Surrogate-model predictions

Ca(001)/Ta₂B(101) interface | ML-estimated r2SCAN+rVV10 (remark: this method has passed no lab check, and failed one on pairs that react) | interfacial work of separation: 2.36 J/m²
I4/mmm Sr₄P₂O(001)/R3̄m Ba₂PCl(101̄4) | ML-estimated r2SCAN+rVV10 | interfacial work of separation: 1.01 J/m²
Pm3̄m TmIn₃(110)/R3̄c Ni₃C(011̄2) | ML-estimated r2SCAN+rVV10 | interfacial work of separation: 3.49 J/m²
Fm3̄m RbI(110)/Pnma TlF₃(101) | ML-estimated r2SCAN+rVV10 | interfacial work of separation: 0.77 J/m²
Pm3̄m NbO(100)/Fm3̄m PbF₂(111) | ML-estimated r2SCAN+rVV10 (remark: this method failed a lab check: work of separation) | interfacial work of separation: 1.54 J/m²
P63/mmc Mg(0001) on Fd-3m HfMo2(111) | ML-estimated r2SCAN+rVV10 | interfacial work of separation: 3.46 J/m²
I4/mmm Pt2Si(101) on C2/m As2Te3(001) | ML-estimated r2SCAN+rVV10 (remark: this method failed a lab check: work of separation) | interfacial work of separation: 1.15 J/m²
P6̄m2 LiPd(101̄1)/P4/mbm Ta₃B₂(110) | ML-estimated r2SCAN+rVV10 | interfacial work of separation: 3.38 J/m²
P3̄m1 Ti₂O(0001)/Pnma CsPbBr₃(010) | ML-estimated r2SCAN+rVV10 (remark: this method failed a lab check: work of separation) | interfacial work of separation: 2.13 J/m²
Fm3̄m PtSn₂(111)/P3̄m1 La₂O₃(011̄1) | ML-estimated r2SCAN+rVV10 (remark: this method failed a lab check: work of separation) | interfacial work of separation: 0.71 J/m²
Ibam V₆Si₅(010)/Fm3̄m Cu(110) | ML-estimated r2SCAN+rVV10 | interfacial work of separation: 3.32 J/m²
Pmc2₁ AlInN₂(100) [wurtzite (11-20)]/I4/mcm AgAuF₄(100) | ML-estimated r2SCAN+rVV10 | interfacial work of separation: 3.15 J/m²
Pm3̄n W(100)/P6₃/mmc Tm(0001) | ML-estimated r2SCAN+rVV10 | interfacial work of separation: 3.98 J/m²
Pnma Co₂Si(101)/Cmcm BaPd(010) | ML-estimated r2SCAN+rVV10 | interfacial work of separation: 1.96 J/m²
P4/mmm CuAu(101)/P4₁2₁2 Ti₅Si₄(001) | ML-estimated r2SCAN+rVV10 | interfacial work of separation: 3.08 J/m²
Pm3̄n V₃Sn(110)/P3₂21 SiO₂(011̄1) | ML-estimated r2SCAN+rVV10 (remark: this method failed a lab check: work of separation) | interfacial work of separation: 2.63 J/m²
Fd3̄m Bi₂Ir₂O₇(100)/Pm3̄m Po(100) | ML-estimated r2SCAN+rVV10 | interfacial work of separation: 0.74 J/m²
P4₂/n Zr₃Si(100)/Pm3̄m TmTl(100) | ML-estimated r2SCAN+rVV10 | interfacial work of separation: 3.02 J/m²
Pnma SrH₂(001)/P6₃mc InN(112̄0) | ML-estimated r2SCAN+rVV10 | interfacial work of separation: 1.24 J/m²
Pm3̄m CoAl(110)/F4̄3m TiNiSn(110) | ML-estimated r2SCAN+rVV10 (remark: this method failed a lab check: work of separation) | interfacial work of separation: 4.35 J/m²
Fd3̄m SrPd₂(111)/Pm3̄m YB₆(111) | ML-estimated r2SCAN+rVV10 | interfacial work of separation: 2.14 J/m²
Fm3̄m Yb(111)/P6₃/mcm Zr₅Si₃(101̄0) | ML-estimated r2SCAN+rVV10 | interfacial work of separation: 2.22 J/m²
Pm-3n Mo3Si(110) on Fm-3m Ac(111) | ML-estimated r2SCAN+rVV10 | interfacial work of separation: 3.01 J/m²
Cmcm ScGe(001)/R3̄m GeSb₂Te₄(0001) | ML-estimated r2SCAN+rVV10 (remark: this method failed a lab check: work of separation) | interfacial work of separation: 0.8 J/m²